Values estimated by a neural network for possibly hypothetical materials (not simulated directly)

Compound & Symmetry & Case & Theory & Remark & Result \\
\hline
a-TiO$_2$–Nb$_2$O$_5$ (74.2 mol% TiO$_2$, 25.8 mol% Nb$_2$O$_5$) & - & - & ML-DFT (r2SCAN) & a learned potential made the glass & static relative permittivity ε$_r$ 28.7 \\
Ca-Mg-Ru compound Ca$_2$Mg$_3$Ru$_2$ & C2/m & - & ML-DFT (r2SCAN) & - & ΔH$_f$ 0.00 eV per atom \\
Rh(001)/ZrO$_2$(110) (polar orthorhombic hafnia type) & - & - & ML-r2SCAN+rVV10 with HSE06 band edges & - & Schottky barrier to the conduction band 2.59 eV \\
cubic Li$_2$Se(110)/cubic CdS(100) heterostructure & - & - & ML-r2SCAN+rVV10 with HSE06 band edges & - & E$_v$(Li$_2$Se) - E$_v$(CdS) 0.25 eV \\
junction between In$_{0.25}$Al$_{0.25}$Ga$_{0.5}$P and In$_{0.625}$Ga$_{0.375}$As$_{0.125}$P$_{0.875}$, pseudomorphic on GaP(001) & - & - & ML-HSE06 + spin-orbit coupling & this method failed a lab check & E$_v$(In$_{0.25}$Al$_{0.25}$Ga$_{0.5}$P) - E$_v$(In$_{0.625}$Ga$_{0.375}$As$_{0.125}$P$_{0.875}$) -0.38 eV \\
palladium (Pd) & - & dilute Cu dopant & ML-DFT (r2SCAN) & - & impurity solution energy relative to its pure element -0.19 eV \\
tetragonal KAlF$_4$(001)/cubic AgSbF$_6$(100) heterostructure & - & - & ML-r2SCAN+rVV10 with HSE06 band edges & - & E$_v$(KAlF$_4$) - E$_v$(AgSbF$_6$) -0.84 eV \\
Mn-Zn-Cu-Ag compound MnZnCuAg & I4/m & - & ML-DFT (r2SCAN) & - & G 34.7 GPa \\
Zr-Fe-Ir-Al compound ZrFeIrAl & F$\bar{4}$3m & paired Ir-on-Fe and Fe-on-Ir antisites, charge: 0 & ML-r2SCAN+rVV10 & - & swap energy ΔE$_{swap}$ for two nearby atoms 0.12 eV \\
Zr4CAg3 & P2/c & neutral Zr vacancy, Zr-rich & ML-DFT (r2SCAN) & - & E$_f$ 3.09 eV \\
junction between ZnS$_{1-x}$Se$_x$ (x = 0.6875) and In$_{0.25}$Ga$_{0.75}$As$_{0.25}$P$_{0.75}$, pseudomorphic on GaAs(110) & - & - & ML-HSE06 + spin-orbit coupling & this method failed a lab check & E$_v$(ZnS$_{0.3125}$Se$_{0.6875}$) - E$_v$(In$_{0.25}$Ga$_{0.75}$As$_{0.25}$P$_{0.75}$) -0.76 eV \\
RbLiS & P4/nmm & at 300 K & ML-DFT (r2SCAN) & - & monoisotopic lattice thermal conductivity 2.52 W/m·K \\
a-Bi$_{35}$P$_{53}$H$_{12}$ (at.%, density 1.914 g/cm³) & - & - & ML-DFT (r2SCAN) & a learned potential made the glass & static relative permittivity ε$_r$ 22.9 \\
samarium lanthanum oxide (Sm$_3$LaO$_6$) & Cmc2$_1$ & (010)-oriented surface, from the bulk band edges & ML-hybrid DFT (HSE06) & 4f levels left out & ionization potential (IP) 6.71 eV \\
(100)-oriented AlFeCu$_2$Sr$_2$O$_7$ surface & Ima2 & - & ML-DFT (r2SCAN) & - & surface energy σ 1.25 J m-2 \\
wurtz-stannite GaCd$_2$AgS$_4$ & - & - & ML-hybrid DFT (HSE06) & - & predicted band gap 2.24 eV \\